crystal  theory  remark  static dielectric constant
amorphous Ni60Si40 oxynitride with 15% N  ML-r2SCAN  a learned potential made the glass  8.6
a-In2O3-ZnO-Ga2O3-SnO2 (molar ratio 37.8:37:10.4:14.8)  ML-r2SCAN  a learned potential made the glass  15.0
a-B2O3-P2O5 (molar ratio 69:31)  ML-r2SCAN  a learned potential made the glass  4.13
a-TiO2-Ta2O5 (molar ratio 68.4:31.6)  ML-r2SCAN  a learned potential made the glass  24.0
a-Al2O3-Ga2O3-SnO2 (molar ratio 43.7:34.8:21.4)  ML-r2SCAN  a learned potential made the glass  10.5
a-Si0.83Ta0.17O0.72N0.91  ML-r2SCAN  a learned potential made the glass  8.7
a-Ta2O5-TiO2-Nb2O5-Ga2O3 (molar ratio 29.6:40:16:14.4)  ML-r2SCAN  a learned potential made the glass  19.4
amorphous Si75Al13Sr12 oxide  ML-r2SCAN  a learned potential made the glass  5.41
a-Y2O3-ZrO2 (molar ratio 36.1:63.9)  ML-r2SCAN  a learned potential made the glass  21.1
amorphous Se83Al17 oxide  ML-r2SCAN  a learned potential made the glass  8.2
a-MgO-SnO2 (molar ratio 86:14)  ML-r2SCAN  a learned potential made the glass  11.2
amorphous Nb49Fe28Te15Ti8 oxide  ML-r2SCAN  a learned potential made the glass  21.9
amorphous Al68Sc22La10 oxide  ML-r2SCAN  a learned potential made the glass  12.6
amorphous Si63Al37 oxynitride with 72% N  ML-r2SCAN  a learned potential made the glass  8.7
amorphous Ge18Se62Te20  ML-r2SCAN  a learned potential made the glass  11.7
a-Si0.93B0.07O1.24N0.48  ML-r2SCAN  a learned potential made the glass  4.84
a-Si0.83P0.17O0.57N1.01  ML-r2SCAN  a learned potential made the glass  6.95
amorphous W44Hf29B15In12 oxide  ML-r2SCAN  a learned potential made the glass  10.8
amorphous Zn60Si21W19 oxide  ML-r2SCAN  a learned potential made the glass  10.3
a-Sc0.55Ba0.21B0.12Al0.12O0.73N0.45  ML-r2SCAN  a learned potential made the glass  17.0
amorphous La50Se50 oxynitride with 35% N  ML-r2SCAN  a learned potential made the glass  17.9
a-Al2O3-BaO (molar ratio 75.4:24.6)  ML-r2SCAN  a learned potential made the glass  9.2
a-Ga2O3-SnO2 (molar ratio 62.6:37.4)  ML-r2SCAN  a learned potential made the glass  12.3
amorphous Sb18Ag10Se72  ML-r2SCAN  a learned potential made the glass  20.9